Approximate values from a learned model:

* titanium cobalt nitride Ti₁₅CoN₈ (space group Imm2): ML-r2SCAN meta-GGA net moment 0.001 μB per atom
* radium tin oxide RaSn₃O₄ (space group C2/m): ML-r²SCAN+rVV10 net moment 0.000 μB per atom
* Mn5Pt6Cu (space group Immm): ML-r2SCAN meta-GGA net moment 0.001 μB per atom
* cesium uranium oxide Cs₃U₄O₁₂ (space group Im3̄m): ML-r2SCAN meta-GGA net moment 0.000 μB per atom
* KCd2Sb2F11 (space group Cc): ML-r²SCAN+U net moment 0.000 μB per atom
* Rb9Cr2InO9 (space group Cmcm): ML-r2SCAN meta-GGA net moment 0.038 μB per atom
* manganese mercury selenide Mn₃HgSe₄ (space group I4/mmm): ML-r²SCAN+rVV10 net moment 0.000 μB per atom
* CuMnP₂O₇ (space group C2): ML-r²SCAN+U net moment 0.037 μB per atom